# Values estimated by a neural network for real and hypothetical materials (not calculations)

Calculations on amorphous Bi-Ge-Al-O (cation ratio Bi:Ge:Al = 54:26:20) with ML-r2SCAN with HSE06's shift (remark: a learned potential made the glass; this method failed a lab check) yield a predicted band gap energy by the Tauc method of 3.71 eV.
With ML-r2SCAN with HSE06's shift, we obtain for amorphous Hf-Zr-Sc-Y-O (cation ratio Hf:Zr:Sc:Y = 75:13:8:4) (remark: a learned potential made the glass; this method failed a lab check) a predicted band gap energy by the Tauc method of 5.37 eV.